Approximate values: calculated results with some random noise added.

If approximate r2SCAN+rVV10 with HSE06 band edges is used for the InSe/HfS₂ vdW heterojunction (remark: this method failed a lab check: barrier for holes), the resulting Ev(HfS₂) - Ev(InSe) is -0.62 eV.
For the Ev(GaS) - Ev(HfS₂) for the HfS₂/GaS vdW heterojunction (remark: this method failed a lab check: barrier for holes), the approximate r2SCAN+rVV10 with HSE06 band edges value is about -0.31 eV.
With exchange and correlation described by approximate r2SCAN+rVV10 with HSE06 band edges, the Ev(SiH) - Ev(InOCl) for the InOCl/SiH vdW heterojunction (remark: this method failed a lab check: barrier for holes) is 3.0 eV.
Result for the LaOBr/arsenene vdW heterojunction (remark: this method failed a lab check: barrier for holes), approximate r2SCAN+rVV10 with HSE06 band edges level, Ev(arsenene) - Ev(LaOBr): about 2.3 eV.
Estimated Ev(ZrNBr) - Ev(antimonene) for the antimonene/ZrNBr vdW heterojunction (remark: this method failed a lab check: barrier for holes) (approximate r2SCAN+rVV10 with HSE06 band edges): about -2.51 eV.
